Surrogate-model predictions

When P-3m1 CaI2(0001) on C2/c ZrMo2O8(20-1) is calculated with surrogate r2SCAN+rVV10, the work of interfacial separation is 0.25 J m-2.
When β-Ag₂MoO₄(110) covered by cubic OsSi(110) is calculated with surrogate r2SCAN+rVV10, the work of interfacial separation is 2.26 J m-2.